{"compound": "Fm-3m Cu(111) on P63/mmc SrCuAs(0001)", "method": "ML-r²SCAN+rVV10", "interface dipole Δ [eV]": 2.89}
{"compound": "I-4 ZnIn2Se4(100) on R-3m Sr3P2O8(0001)", "method": "ML-r²SCAN+rVV10", "interface dipole Δ [eV]": 0.55}
{"compound": "orthorhombic ScAlO3 (100)/InSe (0001) (P63/mmc), lattice match 2", "method": "ML-r²SCAN+rVV10", "interface dipole Δ [eV]": 0.16}
{"compound": "Pnma TiSi(110) on F-43m GaP(110)", "method": "ML-r²SCAN+rVV10", "interface dipole Δ [eV]": -0.68}
{"compound": "hexagonal Nd (0001)/trigonal SrGeTeO6 (0001)", "method": "ML-r²SCAN+rVV10", "interface dipole Δ [eV]": 2.13}
{"compound": "Pnma LaInO3(100) on Pm-3m RbGeI3(100), fit 3", "method": "ML-r²SCAN+rVV10", "interface dipole Δ [eV]": -0.93}
{"compound": "Pm-3m HoTl(110) on I-4 ZnGa2S4(100)", "method": "ML-r²SCAN+rVV10", "interface dipole Δ [eV]": -1.56}
{"compound": "orthorhombic Cu2ZnSiS4 (010)/cubic C (110)", "method": "ML-r²SCAN+rVV10", "interface dipole Δ [eV]": -0.56}
{"compound": "trigonal MgAl2C2 (10-11)/trigonal La2O2S (0001)", "method": "ML-r²SCAN+rVV10", "interface dipole Δ [eV]": 1.00}
{"compound": "tetragonal BiOBr (001)/tetragonal InGaAs2 (100) [zincblende (110)]", "method": "ML-r²SCAN+rVV10", "interface dipole Δ [eV]": -0.07}
{"compound": "rhombohedral RbYS2 (10-14)/rhombohedral NaYS2 (0001)", "method": "ML-r²SCAN+rVV10", "interface dipole Δ [eV]": 1.10}
{"compound": "tetragonal InGaAs2 (100) [zincblende (110)]/orthorhombic AlInN2 (010) [wurtzite (10-10)]", "method": "ML-r²SCAN+rVV10", "interface dipole Δ [eV]": 0.55}
{"compound": "cubic Ir3Ge7 (100)/orthorhombic Sr2Ta2O7 (010)", "method": "ML-r²SCAN+rVV10", "interface dipole Δ [eV]": 1.09}
{"compound": "cubic LiZnP (110)/cubic AlSb (110)", "method": "ML-r²SCAN+rVV10", "interface dipole Δ [eV]": -0.77}
{"compound": "hexagonal Er (0001)/rhombohedral LiRhO2 (10-14)", "method": "ML-r²SCAN+rVV10", "interface dipole Δ [eV]": -0.16}
{"compound": "R-3m KHoS2(0001) on P63/mmc SrCuAs(0001), fit 2", "method": "ML-r²SCAN+rVV10", "interface dipole Δ [eV]": -1.77}
{"compound": "rhombohedral Zr3O (10-11)/cubic Ge (100)", "method": "ML-r²SCAN+rVV10", "interface dipole Δ [eV]": -1.27}
{"compound": "cubic YAg (100)/hexagonal WSe2 (0001)", "method": "ML-r²SCAN+rVV10", "interface dipole Δ [eV]": -0.99}
{"compound": "cubic ZnTe (110)/cubic KBr (110)", "method": "ML-r²SCAN+rVV10", "interface dipole Δ [eV]": 1.27}
{"compound": "cubic CoSi2 (110)/cubic InP (110)", "method": "ML-r²SCAN+rVV10", "interface dipole Δ [eV]": 0.50}
{"compound": "cubic LaRh2 (110)/tetragonal CuBSe2 (101)", "method": "ML-r²SCAN+rVV10", "interface dipole Δ [eV]": -0.85}
{"compound": "tetragonal Ba3SiO5 (001)/cubic NbFeSb (100)", "method": "ML-r²SCAN+rVV10", "interface dipole Δ [eV]": -2.86}
{"compound": "monoclinic TaAs2 (20-1)/cubic K2Te (110), lattice match 2", "method": "ML-r²SCAN+rVV10", "interface dipole Δ [eV]": 2.23}
{"compound": "orthorhombic Ta3N5 (001)/tetragonal Mg2NF (001)", "method": "ML-r²SCAN+rVV10", "interface dipole Δ [eV]": 0.78}
{"compound": "hexagonal Ti2AlC (0001)/monoclinic Y2SiO5 (11-1)", "method": "ML-r²SCAN+rVV10", "interface dipole Δ [eV]": 2.83}
{"compound": "P-4m2 InGaAs2(112) [zincblende (110)] on Pn-3m Cu2O(111)", "method": "ML-r²SCAN+rVV10", "interface dipole Δ [eV]": -0.04}
{"compound": "SnSe (100) (Pnma)/cubic Cu2O (111)", "method": "ML-r²SCAN+rVV10", "interface dipole Δ [eV]": -0.73}
{"compound": "cubic RbH (100)/hexagonal BN (0001), lattice match 2", "method": "ML-r²SCAN+rVV10", "interface dipole Δ [eV]": 0.09}
{"compound": "F-43m ErAuSn(100) on P63mc ZnO(11-20)", "method": "ML-r²SCAN+rVV10", "interface dipole Δ [eV]": -0.72}
{"compound": "hexagonal MoTe2 (0001)/orthorhombic CaPtO3 (011)", "method": "ML-r²SCAN+rVV10", "interface dipole Δ [eV]": -0.81}
{"compound": "P63/mmc K3Sb(0001) on Fm-3m Cs2SnCl6(100)", "method": "ML-r²SCAN+rVV10", "interface dipole Δ [eV]": -0.82}
{"compound": "I41/amd LuVO4(100) on C2/c SrSiO3(10-1)", "method": "ML-r²SCAN+rVV10", "interface dipole Δ [eV]": 0.76}